* non-crystalline Hf0.7N0.05H0.25 (2.195 g/cc): ML-r2SCAN+rVV10 (remark: a learned potential made the glass) Young's modulus 114 GPa
* amorphous Se72Al28 oxide: ML-r2SCAN+rVV10 (remark: a learned potential made the glass) Young's modulus 44.4 GPa